Machine-learning estimates, not calculations

## Im-3m Na(100) on Pm-3m YPt3(110)
ML-predicted r2SCAN+rVV10 results
work of separation per unit area: 2.24 J/m2

## Mo2C (010) (Pbcn)/V6Si5 (010) (Ibam) interface
ML-predicted r2SCAN+rVV10 results
work of separation per unit area: 4.55 J/m2

## AcH2 (111) (Fm-3m)/TiGe2 (010) (Fddd) interface
ML-predicted r2SCAN+rVV10 results
work of separation per unit area: 1.57 J/m2

## I4/mmm Pa(101) on R-3m RbDyS2(0001)
ML-predicted r2SCAN+rVV10 results
remark: this method failed a lab check: work of separation
work of separation per unit area: 0.52 J/m2

## NiSb (0001) (P6_3/mmc)/Ni2In3 (0001) (P-3m1) interface
ML-predicted r2SCAN+rVV10 results
work of separation per unit area: 2.96 J/m2

## Nb2C (100) (Pnma)/Cr2O3 (01-12) (R-3c) interface
ML-predicted r2SCAN+rVV10 results
remark: this method failed a lab check: work of separation
work of separation per unit area: 3.03 J/m2

## GeTe (11-20) (R3m)/AgInSe2 (110) (I-42d) interface
ML-predicted r2SCAN+rVV10 results
work of separation per unit area: 0.66 J/m2

## TiC (100) (Fm-3m)/KSnAs (10-10) (P6_3mc) interface
ML-predicted r2SCAN+rVV10 results
remark: this method failed a lab check: work of separation
work of separation per unit area: 0.79 J/m2

## P63/mmc Ti(0001) on I-4 Ni3P(110)
ML-predicted r2SCAN+rVV10 results
work of separation per unit area: 4.34 J/m2

## Cd (0001)/SrO (110) (rock salt structure)
ML-predicted r2SCAN+rVV10 results
remark: this method failed a lab check: a work of adhesion's change between two substrates
interface separation energy: 1.07 J/m2

## LuVO4 (100) (I4_1/amd)/CdS (10-10) (P6_3mc) interface
ML-predicted r2SCAN+rVV10 results
work of separation per unit area: 0.4 J/m2

## RuAl (111) (Pm-3m)/V6Si5 (011) (Ibam) interface
ML-predicted r2SCAN+rVV10 results
work of separation per unit area: 5.19 J/m2